Estimates, from a fitted model

ML-estimated Debye temperature [kelvin]
Ba3 Fe2 Ge3 O12: 367
HfNi2Se: 267
Bi2 Ni1 Rh1: 194
SrFe<sub>2</sub>P<sub>1.98</sub>As<sub>0.02</sub>: 393
tetragonal As2 Er1 Fe2 (I4/mmm, no. 139): 266
Sc15Ge18AgNi3: 391
Ba1 Ir1 Si1: 197
rhombohedral Bi<sub>0.82</sub>As<sub>0.18</sub> (R-3m, no. 166): 133
Na3Cu9P2S11: 285
Co2 O2 Tl1: 230
Eu1 Sn2: 192
orthorhombic Ba1 O1 S3 Sb1 (Cmcm, no. 63): 210
K<sub>0.1</sub>Cs<sub>0.9</sub>Fe<sub>2</sub>As<sub>2</sub>: 243
Al4 Lu1: 357
V0.54Ru1.46: 458
orthorhombic La3 Rh3 Si7 (Cmmm, no. 65): 365